Surrogate-model predictions

Within surrogate HSE06, a N–N defect pair (N_i–N_i) in baddeleyite-type HfO2 is found to have an association energy for Fermi level in the middle of the gap (energy cost of separating the pair) of 1.32 eV.
Within ML-predicted HSE06, a Be–Au defect pair (Be_i–Au_Si) in diamond cubic Si in Fd-3m is found to have an association energy for (Au_Si–Be_i) (q = -1) formed from Au_Si (q = -1) + Be_i (q = 0) (energy cost of separating the pair) of 1.24 eV.
A S–Re defect pair (S_O–Re_Zr) in baddeleyite (ZrO2) was studied in ML-predicted HSE06, where its association energy for (Re_Zr–S_O) (q = +7) formed from Re_Zr (q = +3) + S_O (q = +4) (energy cost of separating the pair) equals -1.78 eV.
A Zn–P defect pair (Zn_O–P_Ga) in InGaZnO4 in P2/m (an ordered alloy) was studied in ML-HSE06, where its association energy for (P_Ga–Zn_O) (q = +6) formed from P_Ga (q = +2) + Zn_O (q = +4) (energy cost of separating the pair) equals -1.52 eV.
A N–Mn defect pair (N_i–Mn_Al) in wurtzite AlN was studied in surrogate HSE06, where its association energy for (Mn_Al–N_i) (q = -1) formed from Mn_Al (q = -1) + N_i (q = 0) (energy cost of separating the pair) equals 1.23 eV.
Within ML-estimated HSE06, an Y–Cd defect pair (Y_Ge–Cd_Ge) in hexagonal GeO2 is found to have an association energy for (Cd_Ge–Y_Ge) (q = -2) formed from Cd_Ge (q = -1) + Y_Ge (q = -1) (energy cost of separating the pair) of 0.11 eV.
Within ML-HSE06, a Re–Be defect pair (Re_Zr–Be_Zr) in ordered Hf0.5Zr0.5O2 in Pc (an ordered alloy) is found to have an association energy for (Be_Zr–Re_Zr) (q = +1) formed from Be_Zr (q = -2) + Re_Zr (q = +3) (energy cost of separating the pair) of 1.44 eV.
Within ML-estimated HSE06, a Cu–Cu defect pair (Cu_i–Cu_i) in α-Al2O3 is found to have an association energy for (Cu_i–Cu_i) (q = -2) formed from Cu_i (q = -1) + Cu_i (q = -1) (energy cost of separating the pair) of 0.74 eV.
A Cr–Hf defect pair (Cr_i–Hf_Mo) in molybdenite (MoS2) in P63/mmc was studied in estimated HSE06, where its association energy for Fermi level at the valence band maximum (energy cost of separating the pair) equals 1.28 eV.
Within surrogate HSE06, a Mo–Cu defect pair (Mo_Ga–Cu_Ga) in cubic GaAs is found to have an association energy for Fermi level in the middle of the gap (energy cost of separating the pair) of 0.65 eV.
Within estimated HSE06, Ge on Si's site next to interstitial Cr in alpha-quartz SiO2 in P3221 is found to have an association energy for (Ge_Si–Cr_i) (q = +2) formed from Ge_Si (q = 0) + Cr_i (q = +2) (energy cost of separating the pair) of 0.11 eV.
A S–Na defect pair (S_Te–Na_Cd) in sphalerite-type CdTe was studied in ML-HSE06, where its association energy for (Na_Cd–S_Te) (q = -1) formed from Na_Cd (q = -1) + S_Te (q = 0) (energy cost of separating the pair) equals 0.39 eV.
Within ML-predicted HSE06, Ga on C's site next to N on C's site in 4H-SiC in P63mc is found to have an association energy for neutral pair from neutral constituents (energy cost of separating the pair) of 2.71 eV.
Within ML-HSE06, a Mn–Ag defect pair (Mn_Zn–Ag_Zn) in wurtzite ZnO in P63mc is found to have an association energy for (Ag_Zn–Mn_Zn) (q = 0) formed from Ag_Zn (q = 0) + Mn_Zn (q = 0) (energy cost of separating the pair) of 0.59 eV.
An O–S defect pair (O_i–S_O) in monoclinic Ga2O3 was studied in ML-HSE06, where its association energy for (S_O–O_i) (q = +5) formed from S_O (q = +4) + O_i (q = +1) (energy cost of separating the pair) equals 1.26 eV.
Within ML-HSE06, an O–Be defect pair (O_i–Be_In) in cubic In2O3 is found to have an association energy for neutral pair from neutral constituents (energy cost of separating the pair) of 1.43 eV.